Neural-network predictions

When TiAl3 on F-terminated diamond(110) is calculated with ML-r²SCAN, the interface energy is -3.29 J/m².

We ran ML-HSE06 with spin–orbit coupling on Hg0.375Cd0.25Mg0.375S/Si0.25Ge0.75 on GaAs0.8125Sb0.1875(110) (remark: this method failed a lab check) and found that its hole barrier from the first layer into the second is -1.74 eV.

We ran ML-r²SCAN on the (213) facet of V3NiRu4 (I4/mmm) and found that its adsorption energy of C by r2SCAN is 1.03 eV.

We ran ML-r2SCAN with HSE06's shift on melt-quenched amorphous B16Si13.7Zn9.4O60.9 (remark: a learned potential made the glass; this method failed a lab check) and found that its predicted Tauc gap is 5.28 eV.